1. triclinic Bi$_{2}$AlB$_{2}$SbO$_{9}$ [P-1]: ML-r2SCAN (remark: without LO-TO splitting) highest Γ-point phonon frequency 1255 cm^-1
2. Be3P12Ru2 [Immm]: ML-r2SCAN (remark: without LO-TO splitting) highest Γ-point phonon frequency 607 cm^-1
3. CaNbF7 [P21/m]: ML-r2SCAN (remark: without LO-TO splitting) highest Γ-point phonon frequency 674 cm^-1
4. trigonal Ga$_{2}$Cd$_{2}$Se$_{5}$ [P-3m1]: ML-r2SCAN+rVV10 (remark: without LO-TO splitting) highest Γ-point phonon frequency 294 cm^-1
5. cubic Cr$_{4}$HgCuTe$_{8}$ [F-43m]: ML-r2SCAN (remark: without LO-TO splitting) highest Γ-point phonon frequency 237 cm^-1
6. monoclinic Ta$_{3}$Tm$_{2}$Si$_{4}$ [P2$_{1}$/c]: ML-r2SCAN (remark: without LO-TO splitting) highest Γ-point phonon frequency 435 cm^-1
7. monoclinic In$_{2}$TlK$_{3}$I$_{6}$ [C2/m]: ML-r2SCAN+rVV10 (remark: without LO-TO splitting) highest Γ-point phonon frequency 126 cm^-1
8. tetragonal AlHf$_{2}$YO$_{5}$ [P4/mmm]: ML-r2SCAN (remark: without LO-TO splitting) highest Γ-point phonon frequency 713 cm^-1
9. monoclinic C$_{10}$H$_{10}$Cl$_{2}$O$_{3}$ [P2$_{1}$]: ML-HSE06 (remark: without LO-TO splitting) highest Γ-point phonon frequency 3218 cm^-1
10. double perovskite NbInCa$_{2}$O$_{6}$: ML-r2SCAN (remark: without LO-TO splitting) highest Γ-point phonon frequency 779 cm^-1
11. monoclinic MoGa$_{2}$O$_{5}$ [C2/c]: ML-r2SCAN (remark: without LO-TO splitting) highest Γ-point phonon frequency 786 cm^-1
12. monoclinic Cs$_{2}$Al(SO$_{4}$)$_{2}$·6H$_{2}$O [P2$_{1}$/c]: ML-r2SCAN+U (remark: without LO-TO splitting) highest Γ-point phonon frequency 3740 cm^-1